Estimated by a model fitted to DFT

Calculations on NaMgF$_{3}$(010) (Pnma) on an Al$_{6}$Ge$_{5}$(10$\bar{1}$1) (R$\bar{3}$c) substrate with ML-predicted r2SCAN+rVV10 yield an ideal work of separation of 0.61 J/m².
With ML-predicted r2SCAN+rVV10, we obtain for VH$_{2}$(110) (Fm$\bar{3}$m) on an Yb(110) (Fm$\bar{3}$m) substrate an ideal work of separation of 1.75 J/m².
Calculations on LaZn(100) (Pm$\bar{3}$m) on a Tc(10$\bar{1}$0) (P6$_{3}$/mmc) substrate with ML-predicted r2SCAN+rVV10 yield an ideal work of separation of 3.54 J/m².
Calculations on PdCoO$_{2}$(01$\bar{1}$5) (R$\bar{3}$m) on a SrBi$_{2}$O$_{4}$(100) (C2/m) substrate with ML-predicted r2SCAN+rVV10 (remark: this method failed a lab check: work of separation) yield an ideal work of separation of 0.84 J/m².
With ML-predicted r2SCAN+rVV10, we obtain for P-6m2 MoC(10-10) on Pnma CoB(210) an ideal work of separation of 4.6 J/m².
With ML-predicted r2SCAN+rVV10, we obtain for IrO$_{2}$(110) (P4$_{2}$/mnm) on a Mo$_{2}$N(001) (I4$_{1}$/amd) substrate an ideal work of separation of 3.58 J/m².
With ML-predicted r2SCAN+rVV10, we obtain for Ni$_{3}$Se$_{2}$(10$\bar{1}$1) (R32) on an Ir(100) (Fm$\bar{3}$m) substrate an ideal work of separation of 2.98 J/m².
With ML-predicted r2SCAN+rVV10, we obtain for Ti$_{2}$C(111) (Fd$\bar{3}$m) on a ThSiO$_{4}$(110) (I4$_{1}$/amd) substrate (remark: this method failed a lab check: work of separation) an ideal work of separation of 2.6 J/m².
Calculations on Sc(0001) on TiO2-ended BaTiO3(001) (cubic perovskite structure) with ML-predicted r2SCAN+rVV10 (remark: this method failed a lab check: a work of adhesion's change between two substrates) yield an ideal work of separation of 3.17 J/m².
Calculations on trigonal ZrTe₂(0001) grown on cubic K₂PtCl₆(100) with ML-predicted r2SCAN+rVV10 (remark: this method failed a lab check: work of separation) yield an ideal work of separation of 0.16 J/m².
With ML-predicted r2SCAN+rVV10, we obtain for IrO$_{2}$(110) (P4$_{2}$/mnm) on a Li$_{3}$PO$_{4}$(100) (Pnma) substrate (remark: this method failed a lab check: work of separation) an ideal work of separation of 1.23 J/m².
With ML-predicted r2SCAN+rVV10, we obtain for P-3m1 Hf2N2S(0001) on F-43m BP(110) an ideal work of separation of 1.56 J/m².